# Surrogate-model predictions for known or invented materials (not calculations)

- orthorhombic YCuBPS6 (space group C222_1): ML-r2SCAN+rVV10 distance to the next conduction band 0.10 eV
- trigonal Nb3TeBr7 (space group P3m1): ML-r2SCAN+rVV10 distance to the next conduction band 0.60 eV
- triclinic Hg10H4N2S6 (space group P-1): ML-r2SCAN+rVV10 distance to the next conduction band 1.02 eV
- orthorhombic K2RbMg6InSb2P4 (space group Cmce): ML-r2SCAN+rVV10 distance to the next conduction band 0.17 eV
- Sn(BrO3)4 (space group P-1): ML-r2SCAN+rVV10 distance to the next conduction band 0.33 eV
- monoclinic Cd3PBr2Cl (space group Pm): ML-r2SCAN+rVV10 distance to the next conduction band 1.15 eV
- orthorhombic LaAuSe2 (space group Ama2): ML-r²SCAN distance to the next conduction band 0.37 eV
- Rb2KTaSe4 (space group I-42m): ML-r2SCAN+rVV10 distance to the next conduction band 0.11 eV
- Dy2O3 (space group Ia-3): ML-r²SCAN distance to the next conduction band 0.72 eV
- Hf7F10O6 (space group C2): ML-r2SCAN+rVV10 distance to the next conduction band 0.08 eV
- orthorhombic Sn5Zr3Te2O15 (space group Cmm2): ML-r²SCAN distance to the next conduction band 0.38 eV
- orthorhombic Ba6Be7F26 (space group Immm): ML-r²SCAN distance to the next conduction band 0.54 eV
- Ca3Zn2Sn2AsN5 (space group P21/c): ML-r²SCAN distance to the next conduction band 0.78 eV
- tetragonal Te(OH3)(N3)2 (space group I-4): ML-r2SCAN+rVV10 distance to the next conduction band 1.24 eV
- triclinic C18H21O6V (space group P1): ML-r2SCAN+rVV10 distance to the next conduction band 0.10 eV
- tetragonal Li2EuSe2 (space group I4/mmm): ML-r²SCAN distance to the next conduction band 0.96 eV
- Sr3Li3Pr3W4O21 (space group Cmce): ML-r²SCAN distance to the next conduction band 0.01 eV
- monoclinic RbSc(CO3)2 (space group C2/c): ML-r²SCAN distance to the next conduction band 0.18 eV
- tetragonal Rb4PoSe (space group P4/mmm): ML-r2SCAN+rVV10 distance to the next conduction band 1.31 eV
- rhombohedral Sr3W2O9 (space group R-3c): ML-r²SCAN distance to the next conduction band 0.02 eV
- orthorhombic K2Hg3S4 (space group Amm2): ML-r²SCAN distance to the next conduction band 0.85 eV
- rhombohedral Cs4OsH6 (space group R-3c): ML-r²SCAN distance to the next conduction band 0.08 eV
- trigonal CsK2I3 (space group P-3m1): ML-r2SCAN+rVV10 distance to the next conduction band 0.92 eV
- monoclinic C3H9SBr (space group P2_1/m): ML-r2SCAN+rVV10 distance to the next conduction band 0.04 eV